Ta2C(0001) [P-3m1] on a HfSiO4(100) [I41/amd] substrate by ML-r2SCAN+rVV10 with HSE06 band edges (remark: this method failed a lab check) -> φBn 2.31 eV
HfTe3(001) [P21/m] on a LaAlO3(110) [Pm-3m] substrate by ML-r2SCAN+rVV10 with HSE06 band edges (remark: this method failed a lab check) -> φBn 2.53 eV
rhombohedral Na3Tl3PdO8(0001) slab (R-3m, #166) by ML-r²SCAN -> γ_surf 0.66 J m-2
amorphous Ti16Mg11.9Ta4.8La4.5O62.8 by ML-HSE06 (remark: a learned potential made the glass) -> estimated bandgap energy with band tails included 4.43 eV
amorphous Ta18.8W5.1Si4.6O71.5 by ML-r2SCAN with HSE06's shift (remark: a learned potential made the glass; this method failed a lab check) -> estimated Tauc-plot optical bandgap 4.36 eV
amorphous Zn43Sn23Al19Ga15 oxide by ML-r2SCAN+rVV10 (remark: a learned potential made the glass) -> Young's modulus 115 GPa
Ti2AlC(0001) [P63/mmc] on a MgPSe3(0001) [R-3] substrate, lattice match 2 by ML-r2SCAN+rVV10 with HSE06 band edges (remark: this method failed a lab check) -> φBn 1.75 eV
Al2O3 (C2/m), Mg on Al's site by ML-PBE0 (remark: further charges may be stable) -> trap level Et − Ev (0/1-) 1.20 eV
monoclinic HfWSe4Cl2 (C2, #5) by ML-r2SCAN+rVV10 -> hole mass 0.92 m_e
cubic Cu3S (Pm-3m, #221), Cu hopping between interstitial positions, ion charge: 1, path: the easiest by ML-HSE06 on a learned potential's paths -> Em 0.20 eV
hexagonal Bi4IBr7F4 (P63/mmc, #194) by ML-r2SCAN+rVV10 -> hole mass 2.24 m_e
rhombohedral Al3AsP2 (R3, #146), Al diffusion via vacancies, ion charge: 3, path: the easiest by ML-r2SCAN on a learned potential's paths -> Em 1.58 eV
Na2Zn2Al7P9 (R3m) by ML-r2SCAN+rVV10 -> electron effective mass 0.43 m_e
TiO2 (C2/m), Al on Ti's site, in the growth that favours it most by ML-r2SCAN with HSE06 band edges (remark: further charges may be stable) -> formation energy (EF = Eg/2) 0.66 eV
amorphous Nb15.6Hf9.6Ta4.8O70.1 by ML-r2SCAN+rVV10 (remark: a learned potential made the glass) -> density 6.15 g/cm3
monoclinic Li2Pu2Br5Cl5 (C2/c, #15) by ML-r2SCAN+rVV10 -> E_f -1.88 eV per atom
triclinic Pr3VBi24O44(112) slab (P1, #1) by ML-r²SCAN -> γ_surf 0.45 J m-2
orthorhombic B2CO5 (Cmc21, #36) by ML-r²SCAN -> G-modulus 154 GPa
trigonal PbHgSe2(01-13) slab (P3m1, #156) by ML-r2SCAN+rVV10 -> γ_surf 0.34 J m-2
monoclinic Mg2CdSe3 (Cc, #9) by ML-r2SCAN+rVV10 -> E_f -1.20 eV per atom
a-Hf0.8Ca0.2O1.8/4H-SiC heterojunction by ML-r2SCAN with hybrid band edges (remark: a learned potential made the glass; this method failed a lab check) -> conduction band discontinuity (insulator relative to the semiconductor) 0.78 eV
tetragonal Cu2BeSiTe4 (I-42m, #121), Li atom occupying a Be lattice site (LiBe) by ML-r2SCAN+rVV10 with HSE06 band edges (remark: further charges may be stable) -> trap level Et − Ev (0/1-) 0.03 eV
monoclinic Cs3KSc12S20 (Pm, #6) by ML-HSE06 -> electronic dielectric constant 5.16
tetragonal Ca2Pd7Al (P4/mmm, #123) by ML-r²SCAN -> E_f -0.63 eV per atom